Estimates, from a fitted model

Columns: ML-estimated formation enthalpy [eV/atom]; ML-estimated volume per atom [Å^3]; ML-estimated Young's modulus [GPa]
Nd₃Sb₂O₉: -2.89, 13.48, 180
HPt: 0.09, 8.83, 140
CdB₂O₄: -2.36, 9.79, 170
MgH₂I₂O: -1.21, 22.3, 22
H4N4Sn6: -0.02, 16.76, 50
VPt₅: -0.22, 14.71, 260
CuMoH₆N₄O₁₇: -0.73, 11.21, 27
ScFe₃: -0.18, 13.73, 160
K₁.₈Al₀.₂S₅: -0.75, 26.5, 20
GeIn: 0.03, 25.0, 52
Cr₂O: -1.09, 10.61, 230
Na₂GaIO₅: -1.52, 14.20, 64
AuClO₃: -0.03, 16.20, 31
Rb₂CrS₄: -1.02, 29.3, 19
FeI (P42/ncm): -0.26, 27.0, 28
Cd₂Sb₂PbSe₄F₆: -1.48, 20.8, 38
NdIO: -2.98, 25.3, 56
W₀.₈₅Ge₀.₁₅N₀.₉₈: -0.32, 10.80, 350
Cs₂NaBr₃ (Pnma): -2.01, 37.8, 19
Sr6YGa(BO3)6: -3.14, 12.32, 110
AuCo (P6₃/mmc): 0.10, 14.13, 150
Dy4Al12Cr: -0.42, 18.64, 150
CrO4: -1.07, 15.02, 20
Mg(GaH₄)₂: 0.00, 13.66, 19